About these data: all values are estimated by a machine-learned model of the named method and are neither calculated nor measured. Some random noise has been added.

[surrogate r²SCAN] The segregation energy (dopant energy at the best interface site minus that inside the semiconductor) for Sn on the Si sublattice at the plane of contact between ReSi and SiGe(001) (remark: an idealized interface) is about -0.21 eV.
Entry for Ga on the Ge sublattice at the boundary between Ge(111) and a film of Ru (hcp) (remark: an idealized interface): surrogate r²SCAN interface segregation energy = -0.49 eV.
Estimated solute segregation energy (energy with the dopant at its preferred interface site less that with it in the semiconductor) for an extra H atom between lattice sites at the interface of Y5Sn3 on Si(001) (remark: an idealized interface) (surrogate r²SCAN): about -1.7 eV.
Density functional theory with surrogate r²SCAN puts the segregation energy (dopant energy at the best interface site minus that inside the semiconductor) for Zr at an interstitial site at the plane of contact between Cr and SiGe(110) (remark: an idealized interface) at -2.08 eV.
Using surrogate r²SCAN, we find that the interface segregation energy for an interstitial C atom at the interface of Si(001) with an overlayer of BaGe (remark: an idealized interface) is about -1.55 eV.
Property: segregation energy per atom (most stable interface position minus a position inside the semiconductor); system: the Ru interstitial at the interface of Hf3Si2 on Si(001) (remark: an idealized interface); surrogate r²SCAN value: about -2.4 eV.
In the case of N on a host lattice site at an interface site in the TaMoN/SiGe(110) stack (remark: an idealized interface), the interfacial segregation energy (energy at the preferred interface site, taking the semiconductor interior as zero) from surrogate r²SCAN is -2.0 eV.
The surrogate r²SCAN value of the interface segregation energy (referenced to the dopant inside the semiconductor, negative if the best interface site attracts it) for the Cu interstitial at an interface site in the Mo3Ge/Ge(111) stack (remark: an idealized interface) is about -1.06 eV.
The surrogate r²SCAN interface segregation energy (lowest-energy interface site minus semiconductor bulk site) for the Mo interstitial at the interface between Cu (fcc) and Si(001) (remark: an idealized interface) is about -1.5 eV.
Surrogate r²SCAN predicts the segregation energy (final minus initial energy as the dopant leaves the semiconductor interior for the best interface site) for a single O interstitial at the junction of amorphous AlN0.14O1.29 and Si(001) (remark: an idealized interface; a learned potential made the glass) to be -1.3 eV.
The short answer is that the surrogate r²SCAN minimum segregation energy (interface minus semiconductor interior, at the most favourable site) for Bi occupying one Si site at the interface of amorphous Y0.8Ta0.2O1.7 on SiGe3(001) (remark: an idealized interface; a learned potential made the glass) is -0.2 eV.
With surrogate r²SCAN, the interface segregation energy (referenced to the dopant inside the semiconductor, negative if the best interface site attracts it) for a single Hf interstitial sitting between the PtGe film and the Si(111) surface (remark: an idealized interface) is about -2.6 eV.
When a single Mo interstitial at the interface of Si(110) with an overlayer of Ru (remark: an idealized interface) is treated with surrogate r²SCAN, the segregation energy (best interface site versus semiconductor bulk, negative values favour pile-up) is about -3.3 eV.
The entry for the Pd2Ge/Si(111) heterointerface hosting one Ta atom in an interstitial position (remark: an idealized interface) records the surrogate r²SCAN bulk-to-interface transfer energy (dopant energy at the best interface site minus that in the semiconductor) as -1.6 eV.
When LaNi3 on Si(111) with Zn at an interstitial site at the interface (remark: an idealized interface) is treated with surrogate r²SCAN, the segregation energy (final minus initial energy as the dopant leaves the semiconductor interior for the best interface site) is -2.13 eV.
What does surrogate r²SCAN give for the dopant segregation energy (positive if the dopant prefers the semiconductor interior to every interface site) of Te on a host lattice site located at the SiGe(001)/amorphous HfN0.52O1.22 boundary (remark: an idealized interface; a learned potential made the glass)? -1.5 eV.
System: As on a host lattice site at the Ge(001) face beneath a layer of amorphous Tm0.9Zn0.1O1.45 (remark: an idealized interface; a learned potential made the glass); functional: surrogate r²SCAN; segregation energy (minimum dopant energy over interface sites minus its energy within the semiconductor): -0.6 eV.
Going by surrogate r²SCAN, the interface segregation energy for substitutional Sn on the Si site placed at the YIn-on-Si(111) interface (remark: an idealized interface) should be -0.4 eV.
